Machine-learning estimates, not calculations

1. corundum Al2O3, diffusion of interstitial P, q = +3: ML-predicted DFT-r2SCAN migration barrier 2.99 eV
2. GaP (F-43m), W migration by the interstitial mechanism, zinc-blende, charge +2: ML-estimated DFT-HSE06 migration barrier 1.46 eV
3. bixbyite Sc2O3, diffusion of interstitial As, q = +1: ML-DFT-r2SCAN migration barrier 1.28 eV
4. Y2O3 (Ia-3), Te migration by the interstitial mechanism, bixbyite, charge +2: ML-estimated DFT-HSE06 migration barrier 1.43 eV